{"formula": "interface between largely disordered TaCd and amorphous HfO2", "xc": "ML-r²SCAN", "remark": "a learned potential made the glass; this method failed a lab check", "effective work function [eV]": 3.69}
{"formula": "film of V2Ga5 on ZnO(000-1)", "xc": "ML-r2SCAN with HSE06 band edges", "remark": "this method failed a lab check", "Schottky barrier height for electrons [eV]": -0.26}